Machine-learning estimates, not calculations

Formula; Space group; Case; Functional; Remark; Result
2H-MoS2; -; complex of gallium replacing molybdenum and titanium replacing molybdenum (GaMo–TiMo); estimated HSE06; -; binding energy (positive if they attract) (Ga_Mo(-1) + Ti_Mo(-1) → Ga_Mo–Ti_Mo(-2)) -0.06 eV
diamond-cubic Ge; Fd-3m; interstitial Mn next to interstitial O; ML-predicted HSE06; -; binding energy (positive if they attract) (Fermi level at the conduction band's bottom) 0.53 eV
alpha-Al2O3; R-3c, no. 167; complex of beryllium replacing aluminum and silicon replacing aluminum (BeAl–SiAl); surrogate HSE06; -; binding energy (positive if they attract) (Be_Al(0) + Si_Al(+1) → Be_Al–Si_Al(+1)) 0.24 eV
tetragonal ZrO2; -; potassium interstitial migration, 1+ charge state; estimated HSE06; -; migration barrier 1.39 eV
ZrSiO4; I41/amd; Be on Zr's site next to interstitial H; ML-estimated HSE06; -; binding energy (positive if they attract) (Be_Zr(0) + H_i(+1) → Be_Zr–H_i(+1)) 1.2 eV
diamond (C); -; complex of a chlorine interstitial defect and a hydrogen interstitial defect (Cl_i–H_i); ML-HSE06; shallow levels aren't counted; transition level above valence band (+2/+1) 0.02 eV
zinc-blende GaAs; -; complex of titanium replacing gallium and tungsten replacing gallium (TiGa–WGa); ML-estimated HSE06; -; binding energy (positive if they attract) (Ti_Ga(0) + W_Ga(-1) → Ti_Ga–W_Ga(-1)) 0.24 eV
HfO2; P21/c; W migration by the interstitial mechanism, monoclinic, charge +1; ML-r2SCAN; -; migration barrier 3.09 eV
diamond cubic Si; -; complex of a silver substitutional and an iron interstitial defect (Ag_Si–Fe_i); ML-predicted HSE06; shallow levels aren't counted; transition level above valence band (+1/0) 0.53 eV
HfZrO4; Pc; N migration by the interstitial mechanism, ordered ferroelectric, charge -1; ML-estimated r2SCAN; -; migration barrier 0.84 eV
zinc-blende ZnTe; -; vanadium interstitial migration, neutral charge state; ML-estimated r2SCAN; -; migration barrier 1.05 eV
wurtzite GaN; P63mc, no. 186; complex of interstitial gallium and interstitial nitrogen (Ga_i–N_i); ML-predicted HSE06; -; binding energy (positive if they attract) (Ga_i(+2) + N_i(+1) → Ga_i–N_i(+3)) 1.03 eV
beta-Ga2O3; C2/m, no. 12; complex of titanium replacing gallium and a lithium interstitial defect (Ti_Ga–Li_i); ML-HSE06; shallow levels aren't counted; transition level below conduction band (+2/+1) 1.07 eV
β-Si3N4; -; complex of sodium replacing silicon and a hydrogen interstitial defect (Na_Si–H_i); ML-HSE06; shallow levels aren't counted; transition level above valence band (-1/-2) 1.83 eV
4H-SiC; -; complex of oxygen replacing silicon and scandium replacing silicon (OSi–ScSi); estimated HSE06; shallow levels aren't counted; transition level above valence band (-1/-2) 3.1 eV
garnet Y3Al5O12; -; tellurium interstitial migration, 2- charge state; ML-predicted r2SCAN; -; migration barrier 1.06 eV